Surrogate-model predictions

We ran ML-estimated r2SCAN on iron hopping via vacancies in HfO2 (P21/c) (monoclinic, on Hf's site, paired with a vacancy of Hf, charge -4) and found that its migration barrier is 2.53 eV. We ran surrogate r2SCAN on Br(i) in the -1 charge state in zircon, ZrSiO4 and found that its migration barrier is 0.16 eV. We ran surrogate r2SCAN on migration of interstitial Ti in AlN (P63mc) (wurtzite, charge +4) and found that its rate-limiting migration barrier is 2 eV. When N on P moving with a neighbouring V_P, q = -2 in zinc-blende GaP is calculated with surrogate r2SCAN, the kinetic barrier to long-range diffusion is 2.85 eV. We ran ML-predicted r2SCAN on the Re_Al-V_Al pair in charge state +1 in α-Al2O3 and found that its migration barrier is 3.03 eV. We ran ML-predicted r2SCAN on He_i in Rh (Fm-3m) (fcc) and found that its kinetic barrier to long-range diffusion is 0.32 eV. When the Te interstitial with charge +6 in tetragonal ZrO2 is calculated with ML-estimated r2SCAN, the hopping barrier for long-range diffusion is 3.17 eV. We ran estimated r2SCAN on diffusing He interstitials in bcc Nb and found that its activation energy for migration is 0.15 eV.